Machine-learning estimates, not calculations

At the surrogate hybrid DFT (HSE06) level, B on Si's site next to Zn on Si's site in 3C-SiC in F-43m (remark: shallow levels aren't counted) shows a (-1/-2) thermodynamic transition level above the valence band edge of 1.08 eV.
According to ML-predicted hybrid DFT (HSE06), the As$_{O}$-v$_{O}$ associate in theta-alumina in #12 has a binding energy E$_b$ (energy cost of separating the pair) for neutral defects of 1.38 eV.